Learned estimates of DFT results for possibly hypothetical materials

1. Ba$_{15}$LaSc$_{14}$NO$_{36}$ (C2/m, monoclinic): ML-DFT-HSE06 normal-incidence reflectivity from ε$_∞$ 0.110
2. K$_5$La$_4$C$_4$O$_{16}$F (I$\bar{4}$, tetragonal): ML-DFT-HSE06 normal-incidence reflectivity from ε$_∞$ 0.0659
3. Rb$_4$YSnGeSb$_2$F$_{21}$ (P$\bar{1}$, triclinic): ML-DFT-r2SCAN normal-incidence reflectivity from ε$_∞$ 0.0410
4. KZnInBr$_4$ (P2$_1$/m, monoclinic): ML-DFT-HSE06 normal-incidence reflectivity from ε$_∞$ 0.094
5. Ba$_2$Mn(OH)$_6$ (P2$_1$/c, monoclinic): ML-r2SCAN+U and HSE06 normal-incidence reflectivity from ε$_∞$ 0.069
6. SmSc(BO3)2 (R-3): ML-DFT-HSE06 normal-incidence reflectivity from ε$_∞$ 0.082
7. CsCuGaF6 (Imma): ML-DFT-HSE06 normal-incidence reflectivity from ε$_∞$ 0.0379
8. K$_2$SnCaSe$_4$ (P2/m, monoclinic): ML-r2SCAN and r2SCAN+rVV10 normal-incidence reflectivity from ε$_∞$ 0.170